- Al2O3 with a Zr3Al overlayer: ML-r²SCAN (remark: a learned potential made the glass) unrelaxed work of separation 2.86 J/m2
- SiO2 with a Ba3Mo overlayer: ML-r²SCAN (remark: a learned potential made the glass) unrelaxed work of separation 2.86 J/m2
- HfSiO4 with an Os3Pt overlayer, with 2 O/nm² at the interface: ML-r²SCAN (remark: a learned potential made the glass) unrelaxed work of separation 1.02 J/m2
- ZrO2 with a crystalline RhWN2 overlayer: ML-r²SCAN (remark: a learned potential made the glass) unrelaxed work of separation 2.24 J/m2
- HfO2 with a Co3Pt overlayer, with 2 O/nm² at the interface: ML-r²SCAN (remark: a learned potential made the glass) unrelaxed work of separation 2.28 J/m2
- Al2O3 with a crystalline HfZr overlayer: ML-r²SCAN (remark: a learned potential made the glass) unrelaxed work of separation 4.02 J/m2
- HfSiO4 with an IrY overlayer, with 7 O/nm² at the interface: ML-r²SCAN (remark: a learned potential made the glass) unrelaxed work of separation 2.28 J/m2
- Al2O3 with an In3Zr overlayer: ML-r²SCAN (remark: a learned potential made the glass) unrelaxed work of separation 0.64 J/m2
- HfSiO4 with a crystalline Cu overlayer: ML-r²SCAN (remark: a learned potential made the glass) unrelaxed work of separation 0.44 J/m2
- SiO2 with a Sn3Pt overlayer: ML-r²SCAN (remark: a learned potential made the glass) unrelaxed work of separation 0.04 J/m2
- HfSiO4 with a crystalline WZr overlayer, with 2 O/nm² at the interface: ML-r²SCAN (remark: a learned potential made the glass) unrelaxed work of separation 2.50 J/m2
- Al2O3 with a crystalline V3TaN4 overlayer, with 4.5 O/nm² at the interface: ML-r²SCAN (remark: a learned potential made the glass) unrelaxed work of separation 3.02 J/m2
- BeHf on amorphous HfSiO4 with 7 O/nm² between them: ML-r²SCAN (remark: a learned potential made the glass) unrelaxed work of separation 2.14 J/m2
- MoRe on amorphous ZrO2: ML-r²SCAN (remark: a learned potential made the glass) unrelaxed work of separation 3.01 J/m2
- SiO2 with a SiMo overlayer: ML-r²SCAN (remark: a learned potential made the glass) unrelaxed work of separation 0.46 J/m2
- HfO2 with a crystalline Re3W overlayer: ML-r²SCAN (remark: a learned potential made the glass) unrelaxed work of separation 2.43 J/m2
- AuW on amorphous Al2O3: ML-r²SCAN (remark: a learned potential made the glass) unrelaxed work of separation 0.81 J/m2
- ZrO2 with a RhZr overlayer: ML-r²SCAN (remark: a learned potential made the glass) unrelaxed work of separation 3.53 J/m2
- TaZr on amorphous Al2O3: ML-r²SCAN (remark: a learned potential made the glass) unrelaxed work of separation 3.48 J/m2
- ZrO2 with a Co3Au overlayer, with 2 O/nm² at the interface: ML-r²SCAN (remark: a learned potential made the glass) unrelaxed work of separation 1.90 J/m2
- HfO2 with a CaCo overlayer, with 7 O/nm² at the interface: ML-r²SCAN (remark: a learned potential made the glass) unrelaxed work of separation 2.93 J/m2
- ZrO2 with a Ti3Ir overlayer, with 4.5 O/nm² at the interface: ML-r²SCAN (remark: a learned potential made the glass) unrelaxed work of separation 4.26 J/m2
- HfO2 with a Sc3Ti overlayer: ML-r²SCAN (remark: a learned potential made the glass) unrelaxed work of separation 4.35 J/m2
- Al2O3 with a crystalline Pt3Nb overlayer, with 4.5 O/nm² at the interface: ML-r²SCAN (remark: a learned potential made the glass) unrelaxed work of separation 2.69 J/m2
- SiO2 with a Lu3Co overlayer: ML-r²SCAN (remark: a learned potential made the glass) unrelaxed work of separation 2.98 J/m2
- Al2O3 with an Al3Cd overlayer: ML-r²SCAN (remark: a learned potential made the glass) unrelaxed work of separation 1.42 J/m2
- ZrO2 with an AuSr overlayer: ML-r²SCAN (remark: a learned potential made the glass) unrelaxed work of separation 2.17 J/m2
- HfO2 with a W3Be overlayer, with 4.5 O/nm² at the interface: ML-r²SCAN (remark: a learned potential made the glass) unrelaxed work of separation 3.24 J/m2
- ZrO2 with a LaSi overlayer: ML-r²SCAN (remark: a learned potential made the glass) unrelaxed work of separation 3.13 J/m2
- HfO2 with a LaV overlayer: ML-r²SCAN (remark: a learned potential made the glass) unrelaxed work of separation 3.10 J/m2
- SiO2 with an Al3Ca overlayer: ML-r²SCAN (remark: a learned potential made the glass) unrelaxed work of separation 1.60 J/m2
- Al2O3 with an AuTi overlayer: ML-r²SCAN (remark: a learned potential made the glass) unrelaxed work of separation 1.98 J/m2